Approximate values from a learned model (not calculations)

ML-r²SCAN+rVV10 run on RbTiF5 (rubidium titanium fluoride) (space group Pnma) finished: density = 3.5 g/cm³